These calculated values have been blurred a little, so none is exact

Within approximate HSE06, a complex of a single N vacancy and C on the Ga sublattice at nearest-neighbour separation in wurtzite GaN (remark: C_Ga–v_N can rearrange into a lower defect) is found to have a complex binding energy, C_Ga(+1) + v_N(+1) → C_Ga–v_N(+2) of 1.28 eV.